A fitted model's guesses for materials that may not exist (not first-principles results):

Sr2SmNi2TaO8 (P4/mmm) was studied in ML-r2SCAN (remark: 4f levels left out), where its estimated V(∂E_g^dir/∂V) equals 3.83 eV. Within ML-r2SCAN, monoclinic Zn₃SeS₂ (Cc) is found to have an estimated V(∂E_g^dir/∂V) of -4.79 eV. orthorhombic Hf(SO₄)₂ (Pnma) was studied in ML-r2SCAN+rVV10, where its estimated V(∂E_g^dir/∂V) equals -3.05 eV. orthorhombic ordered GeSe₀.₅S₀.₅ (Pmc2₁) was studied in ML-r2SCAN+rVV10, where its estimated V(∂E_g^dir/∂V) equals 1.46 eV.